ML-r2SCAN meta-GGA gives Na3InV2O8 (space group C2/m) a predicted energy gap of 3.7 eV. ML-HSE06 + SOC predicts that the In$_{0.1875}$Al$_{0.5}$Ga$_{0.3125}$As$_{0.4375}$Sb$_{0.5625}$–GaAs$_{1-x}$Sb$_{x}$ (x = 0.9375) heterointerface, coherently strained to (001)-oriented In$_{0.625}$Al$_{0.375}$As (remark: this method failed a lab check) has a conduction band step from In$_{0.1875}$Al$_{0.5}$Ga$_{0.3125}$As$_{0.4375}$Sb$_{0.5625}$ to GaAs$_{0.0625}$Sb$_{0.9375}$ of -0.1 eV.